# Learned estimates of DFT results for possibly hypothetical materials (not first-principles results)

Crystal & Symmetry & Theory & Average electron effective mass [m_0] \\
\hline
Co$_{2}$AgSbO$_{6}$ & P2$_{1}$/m & ML-r²SCAN & 4.4 \\